| compound | space group | system | functional | remark | result |
|---|---|---|---|---|---|
| Ba2AgC | P-1 | - | ML-DFT-r2SCAN | - | shear modulus G 7.9 GPa |
| monoclinic Ga₅TlAl₂Sr₆As₁₂ | Pm | - | ML-DFT-r2SCAN | without LO-TO splitting | highest Γ-point phonon frequency 332 1/cm |
| triclinic SiIn₂CuO₆ | P1̄ | neutral O vacancy, O-rich limit | ML-DFT-r2SCAN | - | E_form 3.93 eV |
| Ba₀.₇₃Si₀.₂₇O₀.₉₆N₀.₂₁ glass | - | - | ML-r²SCAN+rVV10 | a learned potential made the glass | per-atom formation energy -2.70 eV atom⁻¹ |